Calculated results with some random noise added

approximate HSE run on monoclinic HfO2 [P21/c], S on O's site next to Ti on Hf's site finished: binding energy (positive if they attract) (between neutral defects) = 1.02 eV